A machine-learned model estimated all of the following values to approximate the stated functional; they are not calculations or measurements. Some random noise has been added.

The short answer is that the ML-predicted r2SCAN dopant segregation energy (best interface site relative to the semiconductor interior, negative if the interface is preferred) for Se substituting for Si at the interface of Si(111) with an overlayer of TiOs (remark: an idealized interface) is about -2.43 eV.
Within the ML-predicted r2SCAN approximation, the segregation energy per dopant atom for substitutional P at the interface of Ge(111) with an overlayer of CoSi (remark: an idealized interface) takes the value -1.02 eV.
Question: For the WC/Si(001) interface with the Ge_Si substitutional defect (remark: an idealized interface), what is the interface segregation energy in ML-predicted r2SCAN? Answer: -0.2 eV.
As for one Ga atom in place of a host Si atom at the interface between ScSi and Si(111) (remark: an idealized interface), the dopant segregation energy (best interface site relative to the semiconductor interior, negative if the interface is preferred) with ML-predicted r2SCAN comes out at about -0.6 eV.
